Estimates only: a machine-learned model predicted what each named method would give, and no value below is a calculation or measurement. Some random noise has been added.

For the binding energy (positive if they attract) (between neutral defects) for the Co–P complex (Co_i–P_Si) in Si-I, the surrogate HSE06 value is 0.6 eV.
Q: What is the surrogate HSE06 binding energy of the added interstitial for diamond-cubic germanium (#227) containing a single Pd interstitial attached to a vacancy decorated with one Te on adjacent substitutional sites (remark: all defects neutral)? A: 2.4 eV.
What does surrogate HSE06 give for the attachment energy (one extra neutral interstitial joining a neutral cluster, positive if bound) of interstitial S held at a vacancy decorated with three Si on adjacent substitutional sites in diamond-cubic germanium (Fd-3m)? 3.6 eV.
At the surrogate HSE06 level, the interstitial detachment energy (cost of moving the added interstitial far from the cluster, all species neutral) for silicon (Si) containing Au at an interstitial site attached to a single In2V defect is about 3.9 eV.
We consider a substitutional Bi dopant next to a W interstitial (Bi(Ge)–W(i)) in diamond-cubic germanium (Fd-3m), for which the surrogate HSE06 binding energy (isolated defects minus complex) for neutral pair from neutral constituents is 0.3 eV.
The predicted pair binding energy (energy released on pairing) for neutral defects for the Ba–W complex (Ba_Si–W_Si) in zinc blende SiGe (alloy in an ordered configuration), using surrogate HSE06, is 0.6 eV.
Our surrogate HSE06 estimate of the binding energy (positive if they attract) (between neutral defects) for H on Ge's site next to Ta on Si's site in zinc-blende SiGe (F-43m, an ordered alloy) is 3.4 eV.
Turning to the N<sub>i</sub>-Se<sub>Si</sub> complex in diamond cubic Si (Fd-3m), the surrogate HSE06 binding energy of the complex for neutral pair from neutral constituents (positive = bound) amounts to 1.26 eV.
